Formula; Symmetry; Case; Method; Remark; Result
monoclinic NiTeSe4; #13; -; ML-r²SCAN+rVV10; -; plasma frequency ωp 1.69 eV
orthorhombic yttrium titanium sulfide (Y2TiS5); #62; evaluated at temperature T = 300 K; ML-DFT (r2SCAN); -; monoisotopic lattice thermal conductivity 3.4 W/mK
P4/mmm MnPd(001) on P63/mmc CuScO2(11-20); -; -; ML-r²SCAN+rVV10 with HSE06 band edges; this method failed a lab check; electron barrier height 1.48 eV
pyrite iridium oxide(111); -; -; ML-BEEF-vdW, on RPBE's structures; -; energy of adsorption Ead of hydrogen at the BEEF-vdW level -0.83 eV
rhombohedral thallium zirconium fluoride (Tl2ZrF6); #166; (10-11) face; ML-DFT (r2SCAN); -; ionization potential (IP) 7.41 eV
tetragonal lanthanum gold oxide (La2AuO4); #139; -; ML-r²SCAN+U; -; predicted electronic band gap 0.00 eV
ZnSe0.3125Te0.6875/Al0.625Ga0.375As0.625P0.375 on InP(001); -; -; ML-HSE06 + SOC; this method failed a lab check; valence band offset of the first layer with respect to the second layer 0.07 eV
tetragonal intermetallic Hf3YAg4; #123; -; ML-DFT (r2SCAN); -; modulus of elasticity in shear 34.5 GPa
amorphous Sn61In25Si14 oxide; -; -; ML-DFT (r2SCAN); a learned potential made the glass; ε(0) 13.5
ErGa3/4H-SiC(000-1) interface; -; -; ML-r²SCAN with HSE06 band edges; "this method failed a lab check; 4f levels left out"; electron barrier height 2.27 eV
La4Sn3Ge3O12S; P21; at 300 K; ML-DFT (r2SCAN); -; monoisotopic lattice thermal conductivity 1.42 W/mK
Na(110) deposited on V2C(110); -; -; ML-r²SCAN+rVV10; this method failed a lab check; W_sep 1.34 J/m²